Surrogate-model predictions

Mo$_{2}$GaC(0001)/Li$_{3}$As(0001) was studied in ML-r2SCAN+rVV10 (remark: this method failed a lab check: work of separation), where its work of separation equals 1.6 J/m². BeS(110)/monoclinic HfZrO$_{4}$(001) [ferroelectric hafnia (100)] was studied in ML-r2SCAN+rVV10, where its work of separation equals 0.9 J/m². Within ML-r2SCAN+rVV10, NbRh$_{3}$(110)/YIr$_{2}$(110) is found to have a work of separation of 5.4 J/m². TaSi$_{2}$(0001)/TaN(10$\bar{1}$0) (P$\bar{6}$m2) was studied in ML-r2SCAN+rVV10, where its work of separation equals 2.6 J/m². Within ML-r2SCAN+rVV10, MgO(100)/MgSe$_{2}$(100) is found to have a work of separation of 0.4 J/m². Im-3m Cr(110) on Fm-3m Co2MnGa(100) was studied in ML-r2SCAN+rVV10, where its work of separation equals 4.7 J/m². Within ML-r2SCAN+rVV10, Bi$_{2}$MgO$_{6}$(110)/GaP(110) is found to have a work of separation of 2.2 J/m². Os(10$\bar{1}$0)/TiAlN$_{2}$(110) [rock salt (100)] was studied in ML-r2SCAN+rVV10, where its work of separation equals 3.1 J/m². Pm-3n Nb3Pt(110) on Fm-3m Ni(110) was studied in ML-r2SCAN+rVV10, where its work of separation equals 4.8 J/m². Ni$_{2}$Si(100)/Pd$_{7}$Se$_{4}$(010) was studied in ML-r2SCAN+rVV10, where its work of separation equals 3 J/m². Within ML-r2SCAN+rVV10, TiH$_{2}$(112)/K$_{2}$S(111) (remark: this method failed a lab check: work of separation) is found to have a work of separation of 0.6 J/m². Within ML-r2SCAN+rVV10, TaB$_{2}$(10$\bar{1}$2)/ZnGeN$_{2}$(100) (remark: this method failed a lab check: work of separation) is found to have a work of separation of 2.5 J/m². Rb$_{2}$Se$_{3}$(110)/InI(010) was studied in ML-r2SCAN+rVV10, where its work of separation equals 0.3 J/m². Within ML-r2SCAN+rVV10, Li(110)/YAg(111) is found to have a work of separation of 1.4 J/m². TaBO$_{4}$(110)/CaAl$_{4}$O$_{7}$(100) was studied in ML-r2SCAN+rVV10, where its work of separation equals 1.5 J/m². Ta(110)/CaSe(100) was studied in ML-r2SCAN+rVV10 (remark: this method failed a lab check: work of separation), where its work of separation equals 1.1 J/m². Within ML-r2SCAN+rVV10, BaAg$_{2}$(112)/Pd$_{3}$S(110) is found to have a work of separation of 2.6 J/m². YMg(110)/BaNbO$_{3}$(100) was studied in ML-r2SCAN+rVV10, where its work of separation equals 1.8 J/m². Na$_{3}$P(0001)/SrCuAs(10$\bar{1}$0) was studied in ML-r2SCAN+rVV10, where its work of separation equals 1 J/m². Pt$_{2}$Ge(10$\bar{1}$1)/AgBr(110) was studied in ML-r2SCAN+rVV10 (remark: this method failed a lab check: work of separation), where its work of separation equals 1.2 J/m². SrNbO$_{3}$(010)/NiO(100) was studied in ML-r2SCAN+rVV10 (remark: this method failed a lab check: work of separation), where its work of separation equals 2.4 J/m². ZrC(100)/K$_{2}$PdCl$_{4}$(111) was studied in ML-r2SCAN+rVV10 (remark: this method failed a lab check: work of separation), where its work of separation equals 0.6 J/m². I4/mmm In(101) on Pm-3m MgPd(110) was studied in ML-r2SCAN+rVV10, where its work of separation equals 1.8 J/m². LaCuO$_{3}$(11$\bar{2}$0)/TiH$_{2}$(112) was studied in ML-r2SCAN+rVV10, where its work of separation equals 4.4 J/m².